Estimated by a model fitted to DFT

| Crystal | Theory | Remark | Work of separation [J/m²] |
|---|---|---|---|
| P63/mmc Tl(10-11) on P-3m1 Ag2F(01-11) | estimated r²SCAN+rVV10 | - | 1.12 |
| I4/mmm Pa(101) on Fm-3m Ir2P(100) | estimated r²SCAN+rVV10 | - | 6.49 |
| W (110) deposited on rock salt-type VN (001) | estimated r²SCAN+rVV10 | this method has passed no lab check, and failed one on pairs that react | 2.9 |
| cubic Mo3Ge (111) grown on AlB2-type YbSi2 (11-20) | estimated r²SCAN+rVV10 | - | 3.56 |
| tetragonal Nb21S8 (100) grown on hexagonal InGaO3 (0001) | estimated r²SCAN+rVV10 | this method failed a lab check: work of separation | 2.66 |
| orthorhombic Ru2Si (001) grown on cubic ScS (100) | estimated r²SCAN+rVV10 | - | 2.2 |
| orthorhombic ZrSi (001) grown on tetragonal Ta5Si3 (101) | estimated r²SCAN+rVV10 | - | 4.45 |
| orthorhombic Y3Ge5 (001) grown on cubic Si (100) | estimated r²SCAN+rVV10 | this method failed a lab check: work of separation | 1.79 |
| tetragonal Cu2CdGeSe4 (001) grown on tetragonal Si3Ge (110) [diamond structure (100)] | estimated r²SCAN+rVV10 | - | 1.62 |
| monoclinic Sc2Si2O7 (010) grown on tetragonal NiF2 (100) | estimated r²SCAN+rVV10 | - | 1.01 |
| ε-Cu15Si4 (110) grown on cubic ScAuSn (110) | estimated r²SCAN+rVV10 | this method failed a lab check: work of separation | 2.87 |
| cubic RuAl (100) grown on orthorhombic Pd3Te2 (110) | estimated r²SCAN+rVV10 | - | 3.53 |